Predictions of a model fitted to DFT (not calculations):

When Tm₃Mn₄BiTe₄O₂₄ in P3̄1c (at 300 K) is calculated with ML-r²SCAN, the 4ph percentage of the scattering rate of heat-carrying modes is 4.80. When HB₃O₅ in Pna2₁ (at 300 K) is calculated with ML-r²SCAN, the 4ph percentage of the scattering rate of heat-carrying modes is 9.1. We ran ML-r²SCAN on CdMgGeAsP in P1 (at 300 K) and found that its 4ph percentage of the scattering rate of heat-carrying modes is 10.9. We ran ML-r2SCAN+U on BCu2O5 in Pbam (at 300 K) and found that its 4ph percentage of the scattering rate of heat-carrying modes is 7.4. When KTlRe₂O₈ in Pmn2₁ (at 300 K) is calculated with ML-r²SCAN, the 4ph percentage of the scattering rate of heat-carrying modes is 30.0. We ran ML-r²SCAN on Ca₂Si₇H₆O₁₃ in P1̄ (at 300 K) and found that its 4ph percentage of the scattering rate of heat-carrying modes is 26.7. We ran ML-r2SCAN+U on CaNi₂O₃ in Immm (at 300 K) and found that its 4ph percentage of the scattering rate of heat-carrying modes is 9.9. When MgNiMo2O8 in P1 (at 300 K) is calculated with ML-r2SCAN+U, the 4ph percentage of the scattering rate of heat-carrying modes is 10.0. We ran ML-r2SCAN+U on CsRu(CO3)2 in R-3 (at 300 K) and found that its 4ph percentage of the scattering rate of heat-carrying modes is 19.3. We ran ML-r²SCAN on La₂Fe₂S₅ in Cmc2₁ (at 300 K) and found that its 4ph percentage of the scattering rate of heat-carrying modes is 15.7. When PdPtS₄ in P2/m (at 300 K) is calculated with ML-r2SCAN+rVV10, the 4ph percentage of the scattering rate of heat-carrying modes is 5.47. When Na₂[B(OH)₄]F in P4/nmm (at 300 K) is calculated with ML-r²SCAN, the 4ph percentage of the scattering rate of heat-carrying modes is 21.5.